ML estimates for real and hypothetical materials (not calculations):

## amorphous Si24As16Se49S11
ML-r²SCAN+D3 results
remark: a learned potential made the glass
predicted gap without tail states: 2.18 eV

## Co$_{67}$Ni$_2$B$_{31}$ amorphous alloy
ML-r2SCAN meta-GGA results
remark: a learned potential made the glass
density: 8.08 g/cm³

## amorphous Ge12Se68Te20
ML-r²SCAN with HSE06's shift results
remark: a learned potential made the glass; this method failed a lab check
predicted Tauc gap: 1.17 eV

## CuCa in P6/mmm
ML-r2SCAN meta-GGA results
predicted band gap: 0.00 eV